Estimates, from a fitted model

Columns: ML-estimated atomic volume [Å³]; ML-estimated enthalpy of formation [eV/atom]; ML-estimated bulk modulus [GPa]; ML-estimated elastic modulus [GPa]; ML-estimated point of fusion [K]
OsK2S3F24: 14.50, -2.05, 11.2, 15.1, 330
LaAgPb: 27.1, -0.52, 59, 79, 1354
NiMnSc3Gd3O12: 11.80, -3.32, 182, 211, 2006
K5GeSb3: 36.5, -0.49, 17.2, 21.9, 918
Bi2Ge0.3Si0.7O5: 14.01, -1.87, 81, 106, 1318
TaMg2Ge: 18.15, -0.23, 90, 139, 1570
Al5P6H6O18: 12.14, -2.36, 38.5, 68, 874
MgCaH4Cl4O10: 13.32, -0.84, 25.4, 34.7, 503
Ga0.03Rh7.97C20O19: 16.50, -0.61, 18.3, 28.3, 735
Ca2Sr7H4S2O2: 23.0, -1.57, 40.6, 58, 1341
NiFe4PB2: 9.56, -0.34, 196, 238, 1571
SnCdHo: 25.0, -0.57, 63, 92, 1491
NbLi3Se4O16: 13.21, -1.40, 31.0, 49.8, 773
As0.95P0.05SCl3F6: 19.16, -1.49, 9.2, 11.8, 272
BaH9Pt2Cl2O4: 12.62, -1.12, 27.4, 28.4, 651
Ni2CuGe2: 13.00, -0.25, 147, 154, 1124